ML-r2SCAN+rVV10 with HSE06 band edges gives Pnma SrGd2O4(100) on P21/c SrNb2O6(010), fit 2 (remark: 4f levels left out) a valence-band edge of SrGd2O4 above that of SrNb2O6 of 1.19 eV.
ML-r2SCAN+rVV10 with HSE06 band edges predicts that SiO2 (110) (I-42d) on a CaTe (100) substrate has a valence-band edge of SiO2 above that of CaTe of -4.31 eV.
ML-r2SCAN+rVV10 with HSE06 band edges gives ZnFe2O4 (100) on a MgO (100) substrate a valence-band edge of ZnFe2O4 above that of MgO of -0.28 eV.
ML-r2SCAN+rVV10 with HSE06 band edges gives Fm-3m K2Te(110) on Pnma Sb2S3(100) a valence-band edge of K2Te above that of Sb2S3 of 0.24 eV.
ML-r2SCAN+rVV10 with HSE06 band edges gives Pm-3m SrTiO3(100) on P42/mnm MgSb2O6(101) a valence-band edge of SrTiO3 above that of MgSb2O6 of 0.81 eV.
ML-r2SCAN+rVV10 with HSE06 band edges gives ZnSiAs2 (100) on a Rb2P3 (011) substrate a valence-band edge of ZnSiAs2 above that of Rb2P3 of -0.33 eV.
ML-r2SCAN+rVV10 with HSE06 band edges gives Li2ZrF6 (10-10) on a GeF2 (101) substrate a valence-band edge of Li2ZrF6 above that of GeF2 of -3.28 eV.
ML-r2SCAN+rVV10 with HSE06 band edges gives Pmmn CrSBr(001) on P4/nmm BaHI(001) a valence-band edge of CrSBr above that of BaHI of -0.86 eV.
ML-r2SCAN+rVV10 with HSE06 band edges predicts that SrCl2 (110) on a BeF2 (10-11) substrate has a valence-band edge of SrCl2 above that of BeF2 of 4.07 eV.
ML-r2SCAN+rVV10 with HSE06 band edges gives SrBi2O4 (100) on a Ta3I7 (001) substrate a valence-band edge of SrBi2O4 above that of Ta3I7 of 0.05 eV.
ML-r2SCAN+rVV10 with HSE06 band edges predicts that K2S (111) on a BaMg2Bi2 (0001) substrate, coincidence cell 2 has a valence-band edge of K2S above that of BaMg2Bi2 of -2.58 eV.
ML-r2SCAN+rVV10 with HSE06 band edges gives MgWO4 (010) on a PbTi3O7 (001) substrate a valence-band edge of MgWO4 above that of PbTi3O7 of -1.50 eV.
ML-r2SCAN+rVV10 with HSE06 band edges gives RbCl (100) on a HgCdS2 (001) (P-4m2) [zincblende (100)] substrate a valence-band edge of RbCl above that of HgCdS2 of -1.92 eV.
ML-r2SCAN+rVV10 with HSE06 band edges gives KMgH3 (110) on a TiS2 (0001) substrate a valence-band edge of KMgH3 above that of TiS2 of -0.78 eV.
ML-r2SCAN+rVV10 with HSE06 band edges gives HfS3 (001) on a CaPdF6 (01-12) substrate a valence-band edge of HfS3 above that of CaPdF6 of 3.19 eV.
ML-r2SCAN+rVV10 with HSE06 band edges gives Ba2PdF6 (100) on a TaON (111) substrate, coincidence cell 2 a valence-band edge of Ba2PdF6 above that of TaON of -1.44 eV.